# A fitted model's guesses for materials that may not exist

With ML-HSE06 hybrid DFT, we obtain for orthorhombic CeO$_4$Ta in Pbcm, orthorhombic an estimated band gap of 2.89 eV.
Calculations on CoMoO8Pa2 in I-4m2 with ML-HSE06 hybrid DFT yield an estimated band gap of 1.80 eV.
Calculations on cubic Ag$_7$As$_{11}$Ca$_{17}$Si$_2$ in F$\bar{4}$3m, cubic with ML-HSE06 hybrid DFT yield an estimated band gap of 0.77 eV.
With ML-HSE06 hybrid DFT, we obtain for K4Be3O5 in C2/c an estimated band gap of 4.89 eV.